Estimates, from a fitted model

# ML-estimated volume per atom [Å³]; ML-estimated bulk modulus [gigapascals]
Cs3Zn2VO6: 18.72 51
AgNiBr3: 24.3 27.0
thallium(III) sulfide [Cmc21]: 25.8 23.7
ordered Cs1.5Rb1.5AlAsP: 35.0 18.2
Na3Sc2Mo5O16: 11.63 136
Na2La3TaO8: 14.86 90
KSnBi5O9: 16.71 55
LaCuH3SO7: 10.79 54
MgSb4H6Se2O16: 11.51 52
MgH4C4S4N6: 14.36 11.8
NaFeH2OF4: 11.17 34.4
GdAl2Ga2: 19.17 77
Hg6SnTe6S6Se2: 27.8 27.9
La2Si4Ru3 [C2/c]: 18.01 126
RuGe2: 15.29 169
HoInO3: 13.90 167
Tl2CoSiO4: 15.79 61
beryllium phosphide: 12.79 98
Ho3FeO6 [Cmc21]: 13.16 159
TeBeH2O4 [P212121]: 10.80 32.2
Mn0.02Ta0.98: 18.02 202
KGd0.2Eu0.8Se2O8: 14.90 45.2
SmLuO3: 13.96 158
LuAs4HO12: 12.69 66